Neural-network predictions:

ML-r²SCAN+rVV10 gives KAuBr₃ in P2₁/c, monoclinic a mean electron mass of 0.39 electron masses. ML-r²SCAN+rVV10 predicts that C₁₂H₁₄FN₅O₂Se in P-1, triclinic has a mean electron mass of 6.3 electron masses. ML-r²SCAN+rVV10 gives Na2MgSiTe4 in I-4 a mean electron mass of 0.71 electron masses. ML-r2SCAN gives Rb₂Be₂V₅Cu₅O₂₀ in I-42d, tetragonal a mean electron mass of 20.3 electron masses.